These calculated values have been blurred a little, so none is exact

{"compound": "monoclinic ZrO2", "space_group": "P21/c, no. 14", "system": "pair made of a Si substitutional on Zr and a Nb substitutional on Zr", "method": "approximate HSE06 hybrid DFT", "(0/-1) acceptor level above the valence band [eV]": 4.36}
{"compound": "ferroelectric orthorhombic HfO2", "system": "pair made of an Y substitutional on Hf and a C substitutional on O", "method": "approximate HSE06 hybrid DFT", "(0/-1) acceptor level above the valence band [eV]": 3.21}
{"compound": "3C-SiC", "space_group": "F-43m", "system": "B on Si's site next to a vacancy of Si", "method": "approximate HSE06 hybrid DFT", "remark": "B_Si–v_Si can rearrange into a lower defect; v_Si can rearrange into a lower defect", "E_b (B_{Si}′ + V_{Si}× ⇌ (B_{Si}-V_{Si})′, positive if bound) [eV]": 0.04}